Estimated by a model fitted to DFT

{"compound": "rhombohedral GeSb2Te4(0001)/zircon-type TbAsO4(100) junction", "method": "surrogate r2SCAN+rVV10", "work of interfacial separation [J m-2]": 0.3}
{"compound": "trigonal Co2AlSi2(0001)/cubic GaP(111)B junction", "method": "surrogate r2SCAN+rVV10", "remark": "this method failed a lab check: work of separation", "work of interfacial separation [J m-2]": 1.87}
{"compound": "palmierite-type Ba3V2O8(01-12)/tetragonal ZnGeAs2(110) junction", "method": "surrogate r2SCAN+rVV10", "work of interfacial separation [J m-2]": 0.69}
{"compound": "hexagonal CuScO2(10-10)/GaSe(0001) [P6_3/mmc] junction", "method": "surrogate r2SCAN+rVV10", "work of interfacial separation [J m-2]": 0.3}